{"compound": "Ba4MgNi", "space_group": "F-43m, No. 216", "method": "ML-DFT (r2SCAN)", "N(EF) [per eV per atom]": 0.78}
{"compound": "Ca14Mg3Ga3Pd10Pt4", "space_group": "R3m, No. 160", "method": "ML-DFT (r2SCAN)", "N(EF) [per eV per atom]": 0.407}
{"compound": "La2Rh3Ga3", "space_group": "Pmmn, No. 59", "method": "ML-DFT (r2SCAN)", "N(EF) [per eV per atom]": 0.492}
{"compound": "SrNiZn3", "space_group": "Cmcm, No. 63", "method": "ML-DFT (r2SCAN)", "N(EF) [per eV per atom]": 0.477}
{"compound": "Nb13W3", "space_group": "Amm2, No. 38", "method": "ML-DFT (r2SCAN)", "N(EF) [per eV per atom]": 1.14}
{"compound": "Mg2Ir3Al2", "space_group": "R-3m", "method": "ML-DFT (r2SCAN)", "N(EF) [per eV per atom]": 0.448}
{"compound": "Ga5Cu6Sn2Ge3Au4S20", "space_group": "P4/mmm, No. 123", "method": "ML-DFT (r2SCAN)", "N(EF) [per eV per atom]": 0.164}
{"compound": "Pt2NiSi", "space_group": "Fmmm, No. 69", "method": "ML-DFT (r2SCAN)", "N(EF) [per eV per atom]": 0.218}
{"compound": "Yb2WH6", "space_group": "Fm-3m, No. 225", "method": "ML-DFT (r2SCAN)", "N(EF) [per eV per atom]": 0.531}
{"compound": "Ba20Mg16Al3Si", "space_group": "P4/mmm, No. 123", "method": "ML-DFT (r2SCAN)", "N(EF) [per eV per atom]": 0.692}
{"compound": "AgAu4Ge", "space_group": "Amm2, No. 38", "method": "ML-DFT (r2SCAN)", "N(EF) [per eV per atom]": 0.287}
{"compound": "ZrV6Fe2", "space_group": "C2/m, No. 12", "method": "ML-DFT (r2SCAN)", "N(EF) [per eV per atom]": 0.87}
{"compound": "Hf4PTe5", "space_group": "C2/m, No. 12", "method": "ML-DFT (r2SCAN)", "N(EF) [per eV per atom]": 0.301}
{"compound": "TmOs2", "space_group": "Fd-3m", "method": "ML-DFT (r2SCAN)", "N(EF) [per eV per atom]": 1.09}
{"compound": "Hf2P4Pd7Rh7", "space_group": "Fmmm, No. 69", "method": "ML-DFT (r2SCAN)", "N(EF) [per eV per atom]": 0.530}
{"compound": "Ba2CuAsN", "space_group": "C2/m", "method": "ML-r²SCAN+rVV10", "N(EF) [per eV per atom]": 0.372}